Crystal, Symmetry, System, Theory, Remark, Result
AlAg, Pm-3m, (1 1 0) facet, ML-r2SCAN meta-GGA, -, E_ads of NH3 (r2SCAN) -0.83 eV
Ga6BiP5Se9, P-31c, Bi vacancy, ML-r2SCAN+rVV10 with HSE06 band edges, further charges may be stable, (0/1−) charge transition level above the VBM 0.26 eV